Q: What does ML-HSE06+SOC give for InSb/MgS0.625Te0.375 on InP(110) (remark: this method failed a lab check)?
A: The hole barrier from the first layer into the second is 2.24 eV.

Q: What does ML-HSE06+SOC give for Hg0.0625Zn0.9375S0.375Te0.625/InAs0.8125P0.1875 on InP(001) (remark: this method failed a lab check)?
A: The hole barrier from the first layer into the second is -0.28 eV.

Task: estimate the ML-HSE06+SOC result for the Al<sub>0.9375</sub>Ga<sub>0.0625</sub>As<sub>0.1875</sub>Sb<sub>0.8125</sub>/InP heterojunction on GaSb(001) (remark: this method failed a lab check).
Answer: hole barrier from the first layer into the second 0.38 eV

Task: estimate the ML-HSE06+SOC result for the In<sub>0.5</sub>Al<sub>0.1875</sub>Ga<sub>0.3125</sub>As/Cd<sub>0.375</sub>Hg<sub>0.625</sub>S heterojunction on GaSb(001) (remark: this method failed a lab check).
Answer: hole barrier from the first layer into the second 0.64 eV

Q: What does ML-HSE06+SOC give for GaP0.625Sb0.375/Al0.8125Ga0.1875P on InP(001) (remark: this method failed a lab check)?
A: The hole barrier from the first layer into the second is 0.81 eV.

Task: estimate the ML-HSE06+SOC result for the Ge/Ga<sub>0.75</sub>In<sub>0.25</sub>As heterojunction on GaAs(001) (remark: this method failed a lab check).
Answer: hole barrier from the first layer into the second 0.44 eV

Task: estimate the ML-HSE06+SOC result for the CdSe/Ge<sub>0.71875</sub>Si<sub>0.28125</sub> heterojunction on Ge(110) (remark: this method failed a lab check).
Answer: hole barrier from the first layer into the second -0.93 eV

Q: What does ML-HSE06+SOC give for the Al<sub>0.6875</sub>Ga<sub>0.3125</sub>As<sub>0.75</sub>P<sub>0.25</sub>/Ga<sub>0.4375</sub>In<sub>0.5625</sub>As heterojunction on GaAs(001) (remark: this method failed a lab check)?
A: The hole barrier from the first layer into the second is -0.66 eV.

Q: What does ML-HSE06+SOC give for In0.625Al0.375As/Al0.125Ga0.875As0.75P0.25 on GaAs(001) (remark: this method failed a lab check)?
A: The hole barrier from the first layer into the second is 0.17 eV.

Task: estimate the ML-HSE06+SOC result for the Ge<sub>0.40625</sub>Si<sub>0.59375</sub>/Sn<sub>0.0625</sub>Ge<sub>0.9375</sub> heterojunction on Si(110) (remark: this method failed a lab check).
Answer: hole barrier from the first layer into the second -0.79 eV

Q: What does ML-HSE06+SOC give for In0.25Ga0.75As0.75Sb0.25/GaAs0.3125Sb0.6875 on InP(001) (remark: this method failed a lab check)?
A: The hole barrier from the first layer into the second is -0.31 eV.

Q: What does ML-HSE06+SOC give for the Si<sub>0.78125</sub>Ge<sub>0.09375</sub>Sn<sub>0.125</sub>/Ge<sub>0.375</sub>Si<sub>0.625</sub> heterojunction on InP(001) (remark: this method failed a lab check)?
A: The hole barrier from the first layer into the second is -0.05 eV.

Task: estimate the ML-HSE06+SOC result for the GaAs/In<sub>0.625</sub>Al<sub>0.25</sub>Ga<sub>0.125</sub>As<sub>0.8125</sub>P<sub>0.1875</sub> heterojunction on InP(110) (remark: this method failed a lab check).
Answer: hole barrier from the first layer into the second 0.32 eV

Task: estimate the ML-HSE06+SOC result for the MgSe<sub>0.875</sub>S<sub>0.125</sub>/Sn<sub>0.125</sub>Ge<sub>0.875</sub> heterojunction on GaAs(001) (remark: this method failed a lab check).
Answer: hole barrier from the first layer into the second -2.32 eV

Q: What does ML-HSE06+SOC give for the Cd<sub>0.375</sub>Mg<sub>0.625</sub>S<sub>0.1875</sub>Te<sub>0.8125</sub>/Mg<sub>0.5625</sub>Cd<sub>0.4375</sub>Te heterojunction on Hg<sub>0.4375</sub>Mg<sub>0.5625</sub>Te(110) (remark: this method failed a lab check)?
A: The hole barrier from the first layer into the second is -0.08 eV.

Q: What does ML-HSE06+SOC give for ZnTe/In0.3125Al0.375Ga0.3125As0.6875Sb0.3125 on CdS0.4375Se0.5625(110) (remark: this method failed a lab check)?
A: The hole barrier from the first layer into the second is -0.22 eV.

Task: estimate the ML-HSE06+SOC result for the Ga<sub>0.375</sub>In<sub>0.625</sub>As/In<sub>0.25</sub>Ga<sub>0.75</sub>As<sub>0.4375</sub>P<sub>0.5625</sub> heterojunction on InP(001) (remark: this method failed a lab check).
Answer: hole barrier from the first layer into the second 0.06 eV

Task: estimate the ML-HSE06+SOC result for the In<sub>0.25</sub>Ga<sub>0.75</sub>As<sub>0.25</sub>P<sub>0.75</sub>/GaSb<sub>0.5</sub>As<sub>0.5</sub> heterojunction on InP(001) (remark: this method failed a lab check).
Answer: hole barrier from the first layer into the second -0.44 eV

Q: What does ML-HSE06+SOC give for the Ge<sub>0.71875</sub>Si<sub>0.28125</sub>/Ge<sub>0.6875</sub>Si<sub>0.3125</sub> heterojunction on InP(110) (remark: this method failed a lab check)?
A: The hole barrier from the first layer into the second is 0.02 eV.

Task: estimate the ML-HSE06+SOC result for the AlSb<sub>0.875</sub>As<sub>0.125</sub>/Al<sub>0.4375</sub>Ga<sub>0.5625</sub>As<sub>0.0625</sub>Sb<sub>0.9375</sub> heterojunction on InAs(110) (remark: this method failed a lab check).
Answer: hole barrier from the first layer into the second -0.30 eV

Task: estimate the ML-HSE06+SOC result for Zn0.8125Cd0.1875S0.625Se0.375/In0.0625Al0.9375As0.5Sb0.5 on GaSb(001) (remark: this method failed a lab check).
Answer: hole barrier from the first layer into the second -0.89 eV

Task: estimate the ML-HSE06+SOC result for the InP<sub>0.625</sub>As<sub>0.375</sub>/Ga<sub>0.5</sub>Al<sub>0.5</sub>Sb heterojunction on GaSb(001) (remark: this method failed a lab check).
Answer: hole barrier from the first layer into the second -0.51 eV

Q: What does ML-HSE06+SOC give for the Al<sub>0.25</sub>Ga<sub>0.75</sub>As<sub>0.75</sub>P<sub>0.25</sub>/InP heterojunction on GaAs<sub>0.1875</sub>P<sub>0.8125</sub>(001) (remark: this method failed a lab check)?
A: The hole barrier from the first layer into the second is 0.02 eV.

Q: What does ML-HSE06+SOC give for the Sn<sub>0.03125</sub>Si<sub>0.96875</sub>/In<sub>0.5</sub>Al<sub>0.5</sub>As<sub>0.75</sub>P<sub>0.25</sub> heterojunction on GaAs(001) (remark: this method failed a lab check)?
A: The hole barrier from the first layer into the second is 0.16 eV.